Approximate values from a learned model for materials that may not exist.

When β-Al0.25In0.25Ga1.5O3/β-AlIn0.25Ga0.75O3 on β-AlGaO3(010) is calculated with an ML model of a dielectric-dependent hybrid+SOC (remark: this method failed a lab check), the hole barrier from the first layer into the second is 0.1 eV. When Al2MoO4(SeO3)2 (space group Pnma) is calculated with ML-r²SCAN, the bulk modulus is 60 GPa. We ran ML-r2SCAN+rVV10 on the Pd(110)/ML PdSe2 junction and found that its unrelaxed work of separation is 1.9 J/m². When the lithium iron nitride Li6FeN4 (space group P42/nmc) is calculated with ML-r²SCAN, the hole mass is 1.8 m_e. When Zr2Co3Ga intermetallic (space group P63/mmc) is calculated with ML-r²SCAN (remark: without LO-TO splitting), the highest zone-center phonon is 280 cm-1. We ran ML-HSE on the yttrium zirconium niobium oxide Y5ZrNbO12 (space group P1) and found that its electronic permittivity is 4.0. When the interface of GaAsP (37.5% P) with Al0.75Ga0.25As0.375P0.625, coherently strained to (001)-oriented AlAs is calculated with ML-HSE06+SOC (remark: this method failed a lab check), the electron barrier from the first layer into the second is -0.2 eV. When the thallium silver yttrium chloride TlAgYCl5 (space group C2/c) is calculated with ML-r2SCAN+rVV10, the hole mass is 3.2 m_e. When the (31-2) surface of NiB (space group C2/m) is calculated with ML-r²SCAN, the surface energy is 1.8 J/m2. When ScCu deposited on Ge(111) is calculated with ML-r2SCAN with HSE06 band edges (remark: this method failed a lab check), the electron barrier is 0.3 eV. We ran ML-HSE on ZrCuZn2 (space group F-43m) and found that its estimated band gap is 0.0 eV. When the (110) surface plane of ordered AuGa1.5Al0.5 (space group P4/mmm) is calculated with ML-r²SCAN, the surface energy is 0.7 J/m2. We ran ML-r²SCAN on a neutral La vacancy in LaCu2BiRu2O14 (space group C2/c) (La-rich) and found that its formation energy is 12.2 eV. When the sodium platinum sulfide Na2PtS2 (space group Cmc21) is calculated with ML-r²SCAN, the mean linear thermal expansion at 300 K is 20 ppm/K. We ran ML-HSE06+SOC on Hg0.0625Zn0.9375S0.5Te0.5/Al0.3125Ga0.6875As0.75P0.25 on Ge(110) (remark: this method failed a lab check) and found that its electron barrier from the first layer into the second is 0.0 eV. When the (010) surface plane of MoFeMg intermetallic (space group Pnma) is calculated with ML-RPBE, the adsorption energy of N by RPBE is -1.2 eV. We ran ML-r2SCAN+rVV10 on 2L-MnCo2S4 (remark: this method failed a lab check) and found that its work of separation is 0.43 J/m². When the (100) surface plane of TlAlSiO4 (space group Pnma) is calculated with ML-r²SCAN, the surface energy is 0.7 J/m2. When the cesium cadmium molybdenum fluoride CsCdMoF6 (space group Imma) is calculated with ML-r2SCAN+U, the formation energy is -2.8 eV/atom. We ran ML-r2SCANh on MgSiAs2 (space group Pna21) and found that its electronic permittivity is 8. We ran ML-r²SCAN on Ca2Be6Al2CN6 (space group P-31c) and found that its shear modulus is 158 GPa. When ordered CdTe0.8Se0.2 (space group P3m1) is calculated with ML-r²SCAN, the estimated band gap is 0.8 eV. We ran ML-r²SCAN on Co9Si (space group R-3m) and found that its estimated band gap is 0.0 eV. We ran ML-HSE06+SOC on the interface of In0.0625Al0.6875Ga0.25As0.75Sb0.25 with Cd0.4375Mg0.5625S0.4375Se0.5625, coherently strained to (001)-oriented InAs (remark: this method failed a lab check) and found that its hole barrier from the first layer into the second is 1.5 eV. When the (010) surface plane of ScAsO4 (space group Cmcm) (from the bulk band edges) is calculated with ML-r²SCAN, the ionization potential is 8.8 eV. We ran ML-r²SCAN on a neutral La vacancy in LaPd2As2 (space group P4/mmm) (La-rich) and found that its formation energy is 4.4 eV. When BSi3N (space group Cc) is calculated with ML-r²SCAN, the formation energy is -0.4 eV/atom. We ran ML-r2SCAN with HSE06 band edges on a Sc-on-U antisite defect (Sc_U) in scandium uranium indium oxide Sc3UIn3O12 (space group Pnma) (optimal growth conditions for forming the defect) (remark: further charges may be stable) and found that its formation energy with Fermi level in mid gap is 2.9 eV. We ran ML-PBE0 on C19H16CrO3Si (space group P-1) and found that its static dielectric constant is 3.6. We ran ML-r2SCAN with HSE06 band edges on an Al substitutional on Ti (Al_Ti) in cesium strontium titanium oxide Cs8Sr2Ti5O16 (space group Pm) (optimal growth conditions for forming the defect) (remark: further charges may be stable) and found that its formation energy with Fermi level in mid gap is 0.1 eV. We ran ML-r²SCAN on amorphous Zr69Si18Hf13 oxide (remark: a learned potential made the glass) and found that its static dielectric constant is 19. When tetragonal LaOBr(001) on top of cubic Cu3VS4(110) is calculated with ML-r2SCAN+rVV10 (remark: this method failed a lab check), the work of separation is 0.4 J/m².